Estimated by a model fitted to DFT

Formula  Space group  System  Functional  Remark  Result
hexagonal La2O3  P-3m1  boron at a lanthanum site paired with an oxygen atom at an interstitial site  estimated HSE06  shallow levels aren't counted  transition level above valence band (+3/+2) 0.59 eV
fluorite CeO2  -  complex of interstitial Li and a Li interstitial  estimated HSE06  -  binding energy of the complex formed via Li_i(+1) + Li_i(+1) → Li_i–Li_i(+2) 0.11 eV
ZnO  P63mc  +2 state of Pd on interstitial sites, wurtzite  ML-r2SCAN  -  activation energy for migration 1.03 eV
In0.5Ga0.5As, with In and Ga in alternate (001) planes (the real alloy is mostly random)  -  As on Ga's site next to Hf on In's site  ML-predicted HSE06  shallow levels aren't counted  charge transition level (+3/+2) below the conduction band minimum 0.6 eV
zircon, ZrSiO4  -  first-neighbour pair formed by the Cl_i defect and substitutional Mg on the Si site  surrogate HSE06  -  equilibrium binding energy at the valence band's top 0.84 eV
wurtzite BeO  -  Ag substituting for Be next to W at a Be site  ML-predicted HSE06  shallow levels aren't counted  -2/-3 charge-state transition energy above the VBM 8.59 eV
InGaZnO4  P2/m  Re at a site normally held by Zn with one Nb atom in place of a host Ga atom as its nearest neighbour, an ordered alloy  ML-HSE06  -  binding energy (positive if they attract) (Nb_Ga(+2) + Re_Zn(+1) → Nb_Ga–Re_Zn(+3)) -0.41 eV
diamond (C)  -  one Ag atom in place of a host C atom with H on the C sublattice as its nearest neighbour  ML-HSE06  -  fixed-charge binding energy for Ag_C(-1) + H_C(-1) → Ag_C–H_C(-2) 3.96 eV